At the ML-r2SCAN+rVV10 level, amorphous (Al2O3)0.504(SrO)0.496 (remark: a learned potential made the glass) shows a Young's modulus (Y) of 89 GPa.

According to an ML model of a dielectric-dependent hybrid + SOC, K0.5Na0.5Nb0.5Sb0.5O3/KTaO3, strained to GdScO3 (001) (remark: this method failed a lab check) has a conduction-band offset (second layer minus the first layer) of -0.61 eV.

According to ML-HSE06 + SOC, Cd0.3125Hg0.6875Te/Cd0.875Hg0.125Te, strained to Hg0.375Cd0.625Te (001) (remark: this method failed a lab check) has a valence-band offset (first layer minus the second layer) of 0.26 eV.

According to ML-HSE06 hybrid DFT, ordered inverse spinel Mg2TiO4(110) (from the bulk band edges) has an ionization potential (IP) of 7.32 eV.

At the ML-r2SCAN meta-GGA level, ZrO2 with a crystalline WScN2 overlayer (remark: a learned potential made the glass; this method failed a lab check) shows an effective work function of 3.62 eV.

At the ML-HSE06 + SOC level, Al0.4375Ga0.5625As/Al0.5Ga0.5As on Ge(110) (remark: this method failed a lab check) shows a conduction-band offset (second layer minus the first layer) of 0.00 eV.

At the ML-r2SCAN meta-GGA level, hexagonal MgRh2Mn(21-30) [P63/mmc] shows a work function Φ of 4.16 eV.

According to ML-r2SCANh, Gd3In5O12 [P-1] has an estimated bandgap energy of 3.30 eV.

At the ML-HSE06 hybrid DFT level, orthorhombic CuZnTiO4 [Imma] (remark: without LO-TO splitting) shows a highest-frequency Γ mode without LO–TO splitting of 709 1/cm.

At the ML-r2SCAN with HSE06 band edges level, ErZn12 on GaP(001) (remark: this method failed a lab check; 4f levels left out) shows a barrier height Φ_Bn of 0.99 eV.

According to ML-G0W0 with spin-orbit coupling, hexagonal La2Y2Zr3O12 [P-62c] has an estimated bandgap energy of 5.05 eV.

At the ML-r2SCAN meta-GGA level, amorphous AlO0.321N0.786 (remark: a learned potential made the glass) shows a static relative permittivity of 9.9.

According to ML-r2SCAN+rVV10, amorphous Se68Ni25Sn7 oxide (remark: a learned potential made the glass) has a Young's modulus (Y) of 43.7 GPa.

According to ML-HSE06 on a learned potential's paths, Hg diffusing interstitially in rhombohedral Hg4Ta3VO12 [R3] (ion charge: 1, path: the easiest) has an activation barrier for hopping of 0.45 eV.

According to ML-r2SCAN+rVV10, C20H10F6 [C2/c] has a G of 5.2 GPa.

At the ML-r2SCAN meta-GGA level, monoclinic Co3Ni3Pt8 [C2/m] shows a G of 92 GPa.

According to ML-r2SCAN+D3, amorphous Sb28Se51Te21 (remark: a learned potential made the glass) has an estimated band gap E_g excluding band-tail states of 0.99 eV.

According to ML-r2SCAN meta-GGA, tetragonal Ti4Al5(110) [I4/mmm] has a r2SCAN-calculated sulfur adsorption energy ΔE_S of -3.12 eV.

According to ML-HSE06 hybrid DFT, orthorhombic YScSn2O8 [F222] has an estimated bandgap energy of 3.62 eV.

According to ML-r2SCAN meta-GGA, trigonal Na2Ge2Mn2AlO10 [P-3] has an estimated bandgap energy of 0.93 eV.

According to ML-r2SCAN with hybrid band edges, a P0.8Hf0.2O1.46N0.63/4H-SiC gate stack (remark: a learned potential made the glass; this method failed a lab check) has a conduction-edge offset (insulator minus the semiconductor) of 3.09 eV.

At the ML-PBEsol + SOC level, orthorhombic LaCoNb2N4 [Cmcm] shows an electron-phonon resistivity at 300 K of 108 micro-ohm cm.

At the ML-r2SCAN+rVV10 level, Pnma LaYO3(110) on P63/mmc WSe2(0001) (remark: this method failed a lab check) shows an ideal work of separation of 0.38 J/m^2.

At the ML-r2SCAN+rVV10 level, orthorhombic Mn3Se2Te [Pmmn] shows an estimated bandgap energy of 1.30 eV.

At the ML-r2SCAN+rVV10 level, 2L-CdCl2 (remark: this method failed a lab check) shows a W_sep of 0.181 J/m^2.

At the ML-HSE06 hybrid DFT level, orthorhombic SrTb2O4 [Pnma] (remark: 4f levels left out) shows an estimated bandgap energy of 5.24 eV.

At the ML-r2SCAN meta-GGA level, ZrO2 with a crystalline WN overlayer, with 7 O/nm² at the interface (remark: a learned potential made the glass; this method failed a lab check) shows an effective work function of 5.04 eV.

At the ML-r2SCAN meta-GGA level, trigonal Ba2SrMgSi2O8 [P-3m1] shows a m_e* of 0.48 m₀.

According to ML-r2SCAN, averaged at 300 K, over all directions, Mg3ZrO5 [I4/mcm] has an average hole effective mass of 1.45 m₀.

At the ML-HSE06 + SOC level, Sn0.125Ge0.875/Al0.25Ga0.75As0.875P0.125, strained to GaAs (001) (remark: this method failed a lab check) shows a conduction-band offset (second layer minus the first layer) of 0.33 eV.

At the ML-r2SCAN meta-GGA level, trigonal MgSc2ZnAu2O2 [P3m1] shows a K_0 of 120 GPa.

At the ML-r2SCAN with HSE06 band edges level, PdZn/InAlAs2(110) (remark: this method failed a lab check) shows a barrier height Φ_Bn of 0.56 eV.